# Neural-network predictions for real and hypothetical materials (not first-principles results)

[ML-r2SCAN with HSE06 band edges] Si (P63/mmc), V on Si's site, in the growth that favours it most (remark: further charges may be stable): formation energy with Fermi level in mid gap = 3.2 eV
[ML-r2SCAN+rVV10 with HSE06 band edges] hexagonal CdSe(11-20)/cubic Li2AgSb(110) junction: valence offset (film less substrate) = -2.1 eV